Estimates from a network trained on simulations for real and hypothetical materials (not calculations).

Q: What does ML-HSE06 give for Ag3LaCl2F6 (C2/m)?
A: The predicted electronic band gap is 0.00 eV.

Q: What does ML-HSE06 give for CsCu3S2 (P-3m1)?
A: The predicted electronic band gap is 2.64 eV.